Calculated results with some random noise added

When the (B_Si + P_Si) complex in 3C-SiC in F-43m is calculated with approximate hybrid DFT (HSE06), the binding energy of the complex for neutral defects (positive = bound) is 2.89 eV.
When the (Mg_Hf + S_O) complex in monoclinic HfO2 is calculated with approximate hybrid DFT (HSE06), the binding energy of the complex for Mg_Hf[2−] + S_O[2+] → (Mg_Hf–S_O)[0] (positive = bound) is 2.23 eV.
When the (F_O + Sc_Hf) complex in HfZrO4 in Pc (compositionally ordered alloy) is calculated with approximate hybrid DFT (HSE06), the binding energy of the complex for F_O[+] + Sc_Hf[0] → (F_O–Sc_Hf)[+] (positive = bound) is 0.35 eV.
When the (Hf_Al + v_N) complex in AlN is calculated with approximate hybrid DFT (HSE06), the binding energy of the complex for neutral defects (positive = bound) is 2.9 eV.